Surrogate-model predictions

orthorhombic Cu3Sn(001)/monoclinic SrNb2O6(101) junction by ML-predicted r2SCAN+rVV10 (remark: this method failed a lab check: work of separation) => W_sep 0.8 J/m^2
cubic PdCu3(100)/hexagonal Nb5N6(10-10) junction by ML-predicted r2SCAN+rVV10 => W_sep 3.5 J/m^2